Values estimated by a neural network for real and hypothetical materials

ML-r2SCAN+rVV10 with HSE06 band edges gives R-3c AlF3(10-14) on Pnma GeSe(100) a valence-band edge of AlF₃ above that of GeSe of -7.25 eV. ML-r2SCAN+rVV10 with HSE06 band edges predicts that CaS(100) (Fm3̄m) on a Mg₂PN₃(100) (Cmc2₁) substrate has a valence-band edge of CaS above that of Mg₂PN₃ of -0.44 eV. ML-r2SCAN+rVV10 with HSE06 band edges gives NaBr(100) (Fm3̄m) on a Mg₂Ge(111) (Fm3̄m) substrate, coincidence cell 2 a valence-band edge of NaBr above that of Mg₂Ge of -4.30 eV. ML-r2SCAN+rVV10 with HSE06 band edges predicts that I-43d Th3Sb4(110) on R3m BaTiO3(11-20) has a valence-band edge of Th₃Sb₄ above that of BaTiO₃ of 3.24 eV. ML-r2SCAN+rVV10 with HSE06 band edges gives AgInSe₂(110) (I4̄2d) on a BaSnO₃(110) (Pm3̄m) substrate a valence-band edge of AgInSe₂ above that of BaSnO₃ of 2.32 eV. ML-r2SCAN+rVV10 with HSE06 band edges predicts that P4/nmm Ba2OTe(001) on R3c BiFeO3(11-20) has a valence-band edge of Ba₂OTe above that of BiFeO₃ of 1.44 eV. ML-r2SCAN+rVV10 with HSE06 band edges predicts that VFeSb(110) (F4̄3m) on a LaOBr(001) (P4/nmm) substrate has a valence-band edge of VFeSb above that of LaOBr of 3.25 eV. ML-r2SCAN+rVV10 with HSE06 band edges predicts that La₂Hf₂O₇(110) (Fd3̄m) on a Bi₂Te₃(0001) (R3̄m) substrate has a valence-band edge of La₂Hf₂O₇ above that of Bi₂Te₃ of -1.36 eV. ML-r2SCAN+rVV10 with HSE06 band edges gives Cmcm InBr(010) on Pnnm FeAs2(101) a valence-band edge of InBr above that of FeAs₂ of -0.10 eV. ML-r2SCAN+rVV10 with HSE06 band edges gives AgGaSe₂(110) (I4̄2d) on a ScAuSn(110) (F4̄3m) substrate a valence-band edge of AgGaSe₂ above that of ScAuSn of -1.32 eV. ML-r2SCAN+rVV10 with HSE06 band edges gives MgTiO₃(101̄4) (R3̄) on a Cu₂HgSiS₄(110) (Pmn2₁) substrate a valence-band edge of MgTiO₃ above that of Cu₂HgSiS₄ of -2.93 eV. ML-r2SCAN+rVV10 with HSE06 band edges predicts that F-43m ScPtSb(110) on R-3c Al2O3(01-12) has a valence-band edge of ScPtSb above that of Al₂O₃ of 4.72 eV. ML-r2SCAN+rVV10 with HSE06 band edges predicts that I4/mmm K2MgH4(001) on Fm-3m BaS(100) has a valence-band edge of K₂MgH₄ above that of BaS of -0.02 eV. ML-r2SCAN+rVV10 with HSE06 band edges gives Na₂PtO₂(001) (Immm) on a La₂TiO₅(001) (Pnma) substrate a valence-band edge of Na₂PtO₂ above that of La₂TiO₅ of 1.93 eV. ML-r2SCAN+rVV10 with HSE06 band edges predicts that GaP(110) (F4̄3m) on an AlSb(111)B (F4̄3m) substrate, coincidence cell 2 has a valence-band edge of GaP above that of AlSb of -0.41 eV. ML-r2SCAN+rVV10 with HSE06 band edges gives Rb₂PtS₂(001) (Immm) on a CaAl₄O₇(100) (C2/c) substrate a valence-band edge of Rb₂PtS₂ above that of CaAl₄O₇ of 3.46 eV. ML-r2SCAN+rVV10 with HSE06 band edges gives AlGaN₂(110) (Pmc2₁) [wurtzite (10-10)] on a CaPtO₃(110) (Cmcm) substrate a valence-band edge of AlGaN₂ above that of CaPtO₃ of -0.37 eV. ML-r2SCAN+rVV10 with HSE06 band edges predicts that Tl₂PtCl₆(100) (Fm3̄m) on a Cs₂HgO₂(110) (I4/mmm) substrate has a valence-band edge of Tl₂PtCl₆ above that of Cs₂HgO₂ of -1.40 eV. ML-r2SCAN+rVV10 with HSE06 band edges predicts that SrO(100) (Fm3̄m) on a SnF₃(110) (Fm3̄m) substrate has a valence-band edge of SrO above that of SnF₃ of 0.64 eV. ML-r2SCAN+rVV10 with HSE06 band edges predicts that P21/c As2Se3(010) on Pbam PbZrO3(001) has a valence-band edge of As₂Se₃ above that of PbZrO₃ of 0.20 eV. ML-r2SCAN+rVV10 with HSE06 band edges gives ScAl₃C₃(0001) (P6₃/mmc) on a MnF₂(101) (P4₂/mnm) substrate a valence-band edge of ScAl₃C₃ above that of MnF₂ of 3.36 eV. ML-r2SCAN+rVV10 with HSE06 band edges predicts that KDyS₂(0001) (R3̄m) on a LaN(100) (Fm3̄m) substrate (remark: 4f levels left out) has a valence-band edge of KDyS₂ above that of LaN of -0.23 eV. ML-r2SCAN+rVV10 with HSE06 band edges predicts that GaAs(110) (F4̄3m) on a Cu₂CdSiSe₄(010) (Pmn2₁) substrate has a valence-band edge of GaAs above that of Cu₂CdSiSe₄ of 0.53 eV. ML-r2SCAN+rVV10 with HSE06 band edges predicts that BaTiO₃(112̄0) (R3m) on an Ag₂ZnSnS₄(001) (I4̄2m) substrate, coincidence cell 2 has a valence-band edge of BaTiO₃ above that of Ag₂ZnSnS₄ of -2.17 eV. ML-r2SCAN+rVV10 with HSE06 band edges predicts that YF₃(010) (Pnma) on a BaSb₂O₆(101̄2) (P3̄1m) substrate has a valence-band edge of YF₃ above that of BaSb₂O₆ of -2.12 eV. ML-r2SCAN+rVV10 with HSE06 band edges gives SnO(001) (P4/nmm) on a HfO₂(101) (P4₂/nmc) substrate a valence-band edge of SnO above that of HfO₂ of 3.64 eV. ML-r2SCAN+rVV10 with HSE06 band edges gives PbS(100) (Fm3̄m) on a SrS₂(100) (I4/mcm) substrate, coincidence cell 4 a valence-band edge of PbS above that of SrS₂ of 0.30 eV. ML-r2SCAN+rVV10 with HSE06 band edges predicts that F-43m AlAs(110) on Fm-3m CdO(100) has a valence-band edge of AlAs above that of CdO of 1.48 eV. ML-r2SCAN+rVV10 with HSE06 band edges predicts that OsSi(110) (P2₁3) on a CaF₂(110) (Fm3̄m) substrate has a valence-band edge of OsSi above that of CaF₂ of 5.78 eV. ML-r2SCAN+rVV10 with HSE06 band edges gives CaMoO₄(101) (I4₁/a) on a CuAlS₂(101) (I4̄2d) substrate a valence-band edge of CaMoO₄ above that of CuAlS₂ of -3.11 eV. ML-r2SCAN+rVV10 with HSE06 band edges predicts that ZnGa₂O₄(111) (Fd3̄m) on a BeSe(100) (F4̄3m) substrate has a valence-band edge of ZnGa₂O₄ above that of BeSe of -2.81 eV. ML-r2SCAN+rVV10 with HSE06 band edges gives P42/mnm SnO2(100) on R-3m Bi2Te3(0001) a valence-band edge of SnO₂ above that of Bi₂Te₃ of -3.07 eV.